Approximate values from a learned model for materials that may not exist.

ML-DFT (r2SCAN) run on TiMnPdGe (titanium manganese palladium germanide) (space group #216) finished: interband ε2 (1 eV) = 26